crystal & symmetry & system & functional & remark & result \\
\hline
cubic lanthanum bismuth gallium oxide La3Bi2Ga3O12 & Ia-3d & (110) facet, from the bulk band edges & ML-r2SCAN & - & ionisation energy 5.0 eV \\
YxBi1−xScO3 (x = 0.5)/NaNbxSb1−xO3 (x = 0.75) heterojunction, strained to Ba0.5Sr0.5TiO3 (001) & - & - & an ML model of a dielectric-dependent hybrid + SOC & this method failed a lab check & conduction-band edge of NaNb0.75Sb0.25O3 above that of Y0.5Bi0.5ScO3 -1.7 eV \\
monoclinic Na2Ta2MoTeO12 & C2/m & (100) facet & ML-r2SCAN & - & surface energy 0.8 J/m^2 \\
As0.33Sb0.26Te0.34S0.07 glass & - & - & ML-r2SCAN & a learned potential made the glass & static relative permittivity 34 \\
Si0.6La0.23Y0.1Sr0.07O1.765 glass & - & - & an ML model of a learned potential & - & density (d) 3.8 g/cc \\
tetragonal barium vanadium iridium oxide Ba3V4IrO10 & I4/mmm & (001) facet & ML-RPBE & - & RPBE adsorption energy of OOH 2.6 eV \\
tetragonal intermetallic Sc4Pd3Sn & P4/mmm & (112) facet & ML-RPBE & - & RPBE adsorption energy of NH -1.2 eV \\
triclinic intermetallic Nb3W2Mo2 & P-1 & - & ML-r2SCAN & - & ωp 6.8 eV \\
ZrO2/crystalline HfZrN2 interface & - & - & ML-r2SCAN & a learned potential made the glass; this method failed a lab check & effective gate work function φm,eff 3.6 eV \\
Hf3CO8 & P-43m & Ta on Hf's site & ML-HSE06 & further charges may be stable & donor level (+1/0) above Ev 4.2 eV \\
Sc3GeS2 & Immm & - & ML-r2SCAN & - & formation energy from the elements -1.8 eV/atom \\
AlP1−xSbx (x = 0.5)/InxAl1−xSb (x = 0.375) heterojunction, strained to AlAs0.125Sb0.875 (110) & - & - & ML-HSE06 + SOC & this method failed a lab check & valence-band edge of AlP0.5Sb0.5 above that of In0.375Al0.625Sb -0.6 eV \\
CaScCuGe4Au3 & P4/mmm & - & ML-r2SCAN & - & ωp 4.4 eV \\
rhombohedral Y4AgGe2Si3 & R-3m & - & ML-r2SCAN & - & ωp 2.9 eV \\
monoclinic U7P7N24 & Cc & (010) facet, from the bulk band edges & ML-r2SCAN & - & ionisation energy 4.1 eV \\
rhombohedral elemental bismuth & R-3m & dilute Al impurity & ML-r²SCAN+rVV10 & - & ΔH_sol (elemental solute reference) 0.8 eV \\
hexagonal lanthanum yttrium aluminum germanide LaYAl4Ge2 & P-6m2 & - & ML-r2SCAN & - & B0 75 GPa \\
rhombohedral magnesium aluminum oxide & R3m & (10-11) facet & ML-r2SCAN & - & ionisation energy 5.2 eV \\
trigonal intermetallic Ti3HfOs8 & P3m1 & (11-21) facet & ML-r2SCAN & - & surface energy 2.8 J/m^2 \\
InxAl1−xAs (x = 0.25)/AlxGa1−xP (x = 0.6875) heterojunction, strained to In0.625Al0.375As (001) & - & - & ML-HSE06 + SOC & this method failed a lab check & valence-band edge of In0.25Al0.75As above that of Al0.6875Ga0.3125P 0.1 eV \\
orthorhombic barium titanium tin oxide BaTiSn2O7 & Cmcm & neutral oxygen vacancy (V_O), O-rich chemical potentials & ML-r2SCAN & - & defect formation enthalpy ΔHf 4.0 eV \\
monoclinic Ca4NCl5 & C2/m & - & ML-r²SCAN+rVV10 & - & effective hole mass 5 m₀ \\
Ni0.58Nb0.13Si0.29 glass & - & - & ML-r2SCAN & a learned potential made the glass & mass per unit volume 7.6 g/cc \\
tetragonal magnesium cadmium beryllium telluride MgCdBe2Te4 & I-42m & magnesium-site zirconium (Zr_Mg) & ML-HSE06 & further charges may be stable & acceptor level (0/-1) above Ev 2.4 eV \\